README: all listed values are machine-learned estimates of what the stated method would give and should not be cited as calculations or measurements. Some random noise has been added.

ML-estimated r2SCAN predicts the interfacial dopant segregation energy for an interstitial W atom in the interfacial region of In/Si(110) (remark: an idealized interface) to be -1.60 eV.
The value we adopt for the ML-estimated r2SCAN dopant segregation energy of one Zr atom in an interstitial position at an interface site in the Hf5Ge3/Si(111) stack (remark: an idealized interface) is -3.8 eV.
Note on Ni2Ge (Co2Si type) on Ge(110) with Sb on a host lattice site at the interface (remark: an idealized interface): segregation energy per dopant atom with ML-estimated r2SCAN is -1.2 eV.
The energy of segregation (dopant at the optimal interface site minus dopant in the semiconductor) obtained with ML-estimated r2SCAN for substitutional Ge on the Si site at the interface between Pd2Ge and Si(111) (remark: an idealized interface) is 0.0 eV.
The minimum segregation energy (interface minus semiconductor interior, at the most favourable site) obtained with ML-estimated r2SCAN for substitutional Te on the Si site at an interface site in the ScSi (CrB type)/Si(111) stack (remark: an idealized interface) is about -1.9 eV.
With exchange and correlation described by ML-estimated r2SCAN, the interfacial segregation energy for a single N interstitial placed at the VGe2-on-SiGe(001) interface (remark: an idealized interface) is -2.63 eV.
Applied to one Se atom in place of a host Ge atom at the Rh2Sn (relaxed from COD 1522864)/Ge(001) interface (remark: an idealized interface), ML-estimated r2SCAN gives the bulk-to-interface transfer energy (dopant energy at the best interface site minus that in the semiconductor) as -2.19 eV.
Method: ML-estimated r2SCAN; property: segregation energy (final minus initial energy as the dopant leaves the semiconductor interior for the best interface site); structure: the Yb (fcc)/Ge(111) interface with the Ru_i defect (remark: an idealized interface); value: about -2.06 eV.
With the ML-estimated r2SCAN functional, the interfacial dopant segregation energy for a single Sc interstitial at the Si(110) face beneath a layer of Pd2Ga (relaxed from COD 8102983) (remark: an idealized interface) works out to -2.7 eV.
The segregation energy per atom (most stable interface position minus a position inside the semiconductor) that ML-estimated r2SCAN assigns to In substituting for Si at the interface that SiGe(001) forms with LuSi (remark: an idealized interface) is -0.8 eV.
This section concerns interstitial Au in the interfacial region of NiSi2/SiGe(001) (remark: an idealized interface), whose interface segregation energy in ML-estimated r2SCAN is about -2.03 eV.
ML-estimated r2SCAN predicts the segregation energy (energy change on moving the dopant from inside the semiconductor to its most stable interface site) for La0.6Al0.4O1.5 on Ge(001) with Sb at a site normally held by Ge at the interface (remark: an idealized interface; a learned potential made the glass) to be -0.7 eV.
The ML-estimated r2SCAN result for the interfacial segregation energy (energy at the preferred interface site, taking the semiconductor interior as zero) of S on the Si sublattice at the buried interface of SiO1.22N0.52-covered Si(001) (remark: an idealized interface; a learned potential made the glass) is -1.9 eV.
We consider a single Sb atom replacing Si at the interface between Al2Mg2O5 and Si(001) (remark: an idealized interface; a learned potential made the glass), for which the ML-estimated r2SCAN segregation energy (dopant energy at the best interface site minus that inside the semiconductor) is 0.0 eV.
With exchange and correlation described by ML-estimated r2SCAN, the segregation energy for interstitial F at the plane of contact between VSi2 and Ge(110) (remark: an idealized interface) is -0.94 eV.
This section concerns an interstitial Nb atom in the interfacial region of Al2Ti2O7/Si(001) (remark: an idealized interface; a learned potential made the glass), whose dopant segregation energy in ML-estimated r2SCAN is -0.2 eV.
Density functional theory with ML-estimated r2SCAN puts the segregation energy (final minus initial energy as the dopant leaves the semiconductor interior for the best interface site) for the Rh/Si(001) heterointerface hosting N occupying one Si site (remark: an idealized interface) at -2.55 eV.
The segregation energy (best interface site versus semiconductor bulk, negative values favour pile-up) for a single Co interstitial at the interface that Ge(001) forms with AlLaO3 (remark: an idealized interface; a learned potential made the glass), according to ML-estimated r2SCAN, is -0.6 eV.
